Surrogate-model predictions

Crystal; Functional; Separation work [J/m^2]
R-3m KLuS2(0001) on F-43m BeS(111)B; ML-estimated r2SCAN+rVV10; 0.33
ZrTe3 (001) on top of Mo2N (001); ML-estimated r2SCAN+rVV10; 1.59